Estimates for ideal, clean interfaces

{"formula": "MgV2O6(001) [C2/m] covered by Ir(111) [Fm-3m]", "xc": "ML-estimated r2SCAN+rVV10", "remark": "this method failed a lab check: work of separation", "ideal work of separation (W_sep) [J m-2]": 1.27}
{"formula": "NbAs(001) [I41md] covered by PrMg2(100) [Fd-3m]", "xc": "ML-estimated r2SCAN+rVV10", "ideal work of separation (W_sep) [J m-2]": 2.95}
{"formula": "BaS(100) [Fm-3m] covered by LaS(100) [Fm-3m]", "xc": "ML-estimated r2SCAN+rVV10", "remark": "this method failed a lab check: work of separation", "ideal work of separation (W_sep) [J m-2]": 0.47}
{"formula": "SrMg2Bi2(10-11) [P-3m1] covered by Pd2Si(10-10) [P-62m]", "xc": "ML-estimated r2SCAN+rVV10", "remark": "this method failed a lab check: work of separation", "ideal work of separation (W_sep) [J m-2]": 1.4}
{"formula": "Cmcm SrSn(001) on P63/mmc NiSb(10-11)", "xc": "ML-estimated r2SCAN+rVV10", "ideal work of separation (W_sep) [J m-2]": 1.61}
{"formula": "Al(111) on top of GaPO4(01−12)", "xc": "ML-estimated r2SCAN+rVV10", "remark": "this method failed a lab check: a work of adhesion's change between two substrates", "separation work [J m-2]": 1.35}
{"formula": "NiSb(10-10) [P63/mmc] covered by Cu(111) [Fm-3m]", "xc": "ML-estimated r2SCAN+rVV10", "ideal work of separation (W_sep) [J m-2]": 1.79}
{"formula": "VB2(10-12) [P6/mmm] covered by PtSi(100) [Pnma]", "xc": "ML-estimated r2SCAN+rVV10", "ideal work of separation (W_sep) [J m-2]": 3.34}
{"formula": "HfSi2(021) [Cmcm] covered by Ni3Si(100) [Pm-3m]", "xc": "ML-estimated r2SCAN+rVV10", "ideal work of separation (W_sep) [J m-2]": 4.5}
{"formula": "ZrO2(001) [P42/nmc] covered by YGa2(0001) [P6/mmm]", "xc": "ML-estimated r2SCAN+rVV10", "remark": "this method failed a lab check: work of separation", "ideal work of separation (W_sep) [J m-2]": 2.17}
{"formula": "TiO2(100) [P42/mnm] covered by NiF2(100) [P42/mnm]", "xc": "ML-estimated r2SCAN+rVV10", "ideal work of separation (W_sep) [J m-2]": 2.18}
{"formula": "InGaP2(112) [P-4m2] [zincblende (110)] covered by VFeSb(110) [F-43m]", "xc": "ML-estimated r2SCAN+rVV10", "ideal work of separation (W_sep) [J m-2]": 2.53}
{"formula": "GaAs(111)A [F-43m] covered by CaZn2As2(0001) [P-3m1]", "xc": "ML-estimated r2SCAN+rVV10", "ideal work of separation (W_sep) [J m-2]": 1.06}
{"formula": "KAlF4(001) [P4/mbm] covered by NbP(001) [I41md]", "xc": "ML-estimated r2SCAN+rVV10", "remark": "this method failed a lab check: work of separation", "ideal work of separation (W_sep) [J m-2]": 0.19}
{"formula": "Im-3m W(111) on Cmmm Nb5B6(010)", "xc": "ML-estimated r2SCAN+rVV10", "ideal work of separation (W_sep) [J m-2]": 4.81}
{"formula": "RbYS2(0001) [R-3m] covered by GaAs(111)B [F-43m]", "xc": "ML-estimated r2SCAN+rVV10", "ideal work of separation (W_sep) [J m-2]": 0.56}
{"formula": "Hf(0001) on top of NaTaO3(001)", "xc": "ML-estimated r2SCAN+rVV10", "remark": "this method failed a lab check: a work of adhesion's change between two substrates", "separation work [J m-2]": 2.39}
{"formula": "SiGe(110) [F-43m] covered by Ba3As2O8(01-12) [R-3m]", "xc": "ML-estimated r2SCAN+rVV10", "ideal work of separation (W_sep) [J m-2]": 1.03}
{"formula": "Im-3m W(110) on Fm-3m LaSb(100)", "xc": "ML-estimated r2SCAN+rVV10", "ideal work of separation (W_sep) [J m-2]": 2.31}
{"formula": "Au(111) [Fm-3m] covered by TmAu(110) [Pm-3m]", "xc": "ML-estimated r2SCAN+rVV10", "ideal work of separation (W_sep) [J m-2]": 2.79}
{"formula": "BaF2(111) [Fm-3m] covered by Tm2O2S(0001) [P-3m1]", "xc": "ML-estimated r2SCAN+rVV10", "ideal work of separation (W_sep) [J m-2]": 0.72}
{"formula": "Pnma BiCuS2(001) on C2/m Sb2AsS2(20-1)", "xc": "ML-estimated r2SCAN+rVV10", "ideal work of separation (W_sep) [J m-2]": 0.35}
{"formula": "Ta5Si3(101) [I4/mcm] covered by InBi(102) [P4/nmm]", "xc": "ML-estimated r2SCAN+rVV10", "ideal work of separation (W_sep) [J m-2]": 2.16}
{"formula": "NaCl(110) [Fm-3m] covered by ZrSi2(021) [Cmcm]", "xc": "ML-estimated r2SCAN+rVV10", "remark": "this method failed a lab check: work of separation", "ideal work of separation (W_sep) [J m-2]": 0.36}
{"formula": "TaN(11-20) [P-6m2] covered by Ca(100) [Fm-3m]", "xc": "ML-estimated r2SCAN+rVV10", "ideal work of separation (W_sep) [J m-2]": 2.24}
{"formula": "TmTl(100) [Pm-3m] covered by Fe2B(001) [I4/mcm]", "xc": "ML-estimated r2SCAN+rVV10", "ideal work of separation (W_sep) [J m-2]": 4.15}
{"formula": "Tb2O2Te(101) [I4/mmm] covered by CuInO2(01-12) [R-3m]", "xc": "ML-estimated r2SCAN+rVV10", "ideal work of separation (W_sep) [J m-2]": 1.22}
{"formula": "KBr(100) [Fm-3m] covered by Si2CN4(100) [Aea2]", "xc": "ML-estimated r2SCAN+rVV10", "ideal work of separation (W_sep) [J m-2]": 0.44}
{"formula": "P21/c Ag2SiS3(001) on I-42d ZnSnSb2(100)", "xc": "ML-estimated r2SCAN+rVV10", "ideal work of separation (W_sep) [J m-2]": 0.49}
{"formula": "Zr(0001) on top of HfN(110)", "xc": "ML-estimated r2SCAN+rVV10", "remark": "this method has passed no lab check, and failed one on pairs that react", "separation work [J m-2]": 4.1}
{"formula": "Ti3Se4(10-10) [P63/m] covered by CoSn2(101) [I4/mcm]", "xc": "ML-estimated r2SCAN+rVV10", "ideal work of separation (W_sep) [J m-2]": 1.27}
{"formula": "TiGa3(112) [I4/mmm] covered by ZrNi3(10-11) [P63/mmc]", "xc": "ML-estimated r2SCAN+rVV10", "ideal work of separation (W_sep) [J m-2]": 3.86}